Estimates, from a fitted model

Each compound, then its ML-estimated band gap [electronvolts]
HoZnO3 is 4.05
Mg0.62Mn0.38SiN2 is 4.07
Y(InO2)3 is 3.35
Y0.97Fe0.03O1.4H0.2 is 3.64
KHgSbTe3 is 0.99
Na1.84K0.16MgSiO4 (space group Pna21) is 5.88
NaSeF4 is 5.26
Rb0.9K0.1NdTe2 (space group R-3m) is 2.21
Lu0.6Dy0.4VO4 is 3.63
Na0.96Ti1.14In0.86O4 is 3.58
Ba2YMoS6 is 0.97
La0.75Gd0.25ZnAsO is 1.44
BaSbSe3 is 1.38
Ba3Gd2As4S16 is 2.57
CuSn0.02Sb0.98S2 (space group I-42d) is 1.41
In0.7Ga0.2As0.3P0.8 is 1.33
Ag2CdGeSe4 is 1.42
CeTiO3 is 0.74
CsCrO2F3 is 2.66
La2S0.18O2.82 is 4.83
GaSb0.47P0.53 is 1.47
LiGd2Ag3Te5 (space group Cmcm) is 1.03
Ce4GaBiS9 is 1.83
Ag2Cu2GeS4 is 1.73